Note: every value here is a machine-learned estimate of the named method's result; none was calculated or measured. Some random noise has been added.

When Ta (110) deposited over boron at 0.90 monolayer coverage on Ti-terminated Ti₂AlN (0001) (remark: not checked against measurements) is treated with ML-DFT (r2SCAN), the impurity-modified work of separation is 5.6 J m⁻².
Density functional theory with ML-r2SCAN+rVV10 puts the relaxed film-substrate work of separation for Au (111) on Ni₂Si (210) with 4.0 sulfur atoms per square nanometre between them (remark: this method has passed no lab check, and failed one on pairs that react) at 1.4 J m⁻².
The value we adopt for the ML-DFT (r2SCAN) interfacial work of separation of Al (111) on TiSi-terminated Ti₅Si₃ (0001) with fluorine at 0.57 monolayer coverage trapped beneath the film (remark: not checked against measurements) is 1.0 J m⁻².
What does ML-DFT (r2SCAN) give for the work of adhesion (energy per area to part the interface into relaxed surfaces, leaving the impurity where the energy is lower) of a film of NiAl (110) on Ni₂Si (210) with fluorine at a dose of 9.7e14 cm^-2 at the interface (remark: not checked against measurements)? about 0.2 J m⁻².
The relaxed film-substrate work of separation that ML-DFT (r2SCAN) assigns to the Y (0001)-on-Mo-terminated Mo₂B (001) interface carrying 0.38 ML of hydrogen (remark: not checked against measurements) is 2.8 J m⁻².
System: Au (111) on OsO₂ (110) with 2.1 atoms of hydrogen per square nanometre between them (remark: this method has passed no lab check, and failed one on pairs that react); functional: ML-r2SCAN+rVV10; relaxed interfacial work of separation: about 1.1 J m⁻².
The ML-r2SCAN+rVV10 value of the relaxed work of separation (cost per unit area of detaching the film, with the impurity on the more favourable face) for the TiAl (101)-on-TaB (111) interface carrying 0.17 ML of boron (remark: this method has passed no lab check, and failed one on pairs that react) is 4.08 J m⁻².
The ML-r2SCAN+rVV10 relaxed separation energy per unit area for LiGaO₂ (010) covered first with 0.85 ML of carbon and then with Rh (111) (remark: this method failed a lab check: a work of adhesion's change between two substrates) is 0.9 J m⁻².
Question: For Tl (0001) on Ti-terminated Ti₂AlN (0001) with 3.0 atoms of sulfur per square nanometre between them (remark: this method has passed no lab check, and failed one on pairs that react), what is the relaxed work of adhesion in ML-r2SCAN+rVV10? Answer: about 1.4 J m⁻².
Using ML-r2SCAN+rVV10, we find that the relaxed adhesion energy (work per area to split the interface, minimized over which surface keeps the impurity) for Nb (110) on corundum-structured Al₂O₃ (11-20) with chlorine at a coverage of 0.40 ML between them (remark: this method failed a lab check: a work of adhesion's change between two substrates) is 0.6 J m⁻².
The ML-DFT (r2SCAN) functional places the film-substrate work of separation (including relaxation, with the impurity remaining on the surface where it is more stable) for the La (111)-on-VB (101) interface carrying 5.9e14 atoms/cm² of sulfur (remark: not checked against measurements) at 1.7 J m⁻².
The ML-r2SCAN+rVV10 interfacial work of separation for Pb (111) bonded to Pb-terminated PbTiO₃ (100) with 2.4 titanium atoms per square nanometre in between (remark: this method failed a lab check: a work of adhesion's change between two substrates) is 0.3 J m⁻².
The interfacial work of separation (both surfaces relaxed, impurity retained by the one that binds it more strongly) that ML-r2SCAN+rVV10 assigns to Ni (001) on Mg-terminated KMgF₃ (001) with chlorine at 0.46 monolayer coverage between them (remark: this method failed a lab check: a work of adhesion's change between two substrates) is 0.4 J m⁻².
ML-r2SCAN+rVV10 puts the work of separation (relaxed, with the impurity staying on whichever surface gives the lower energy) for an interface holding 9.8 atoms of boron per square nanometre between Sn (100) and Ti-terminated Ti₅Si₃ (0001) (remark: this method has passed no lab check, and failed one on pairs that react) at 1.47 J m⁻².
Based on ML-r2SCAN+rVV10, the relaxed separation work for Ta-terminated TaB₂ (0001) coated with Ag (111), with titanium at a coverage of 1/2 ML at the boundary (remark: this method has passed no lab check, and failed one on pairs that react) is estimated at 3.9 J m⁻².
Entry for Mo (110) on V-terminated V₃Si (001) with 5.7e14 hydrogen atoms per square centimetre between them (remark: this method has passed no lab check, and failed one on pairs that react): ML-r2SCAN+rVV10 work of separation (relaxed separated slabs minus the joined interface, per unit area, with the impurity on its preferred side) = 4.0 J m⁻².
For reference, the ML-r2SCAN+rVV10 work of separation (relaxed, with the impurity staying on whichever surface gives the lower energy) for NiAl (110) in contact with YB₂ (10-11) across an interface containing chlorine at an areal density of 4.2 nm^-2 (remark: this method has passed no lab check, and failed one on pairs that react) is 0.3 J m⁻².
[ML-DFT (r2SCAN)] The work of adhesion (energy per area to part the interface into relaxed surfaces, leaving the impurity where the energy is lower) for MgF₂ (110) coated with NiAl (110), with an amount of boron equivalent to 0.71 ML at the boundary (remark: not checked against measurements) is 0.0 J m⁻².
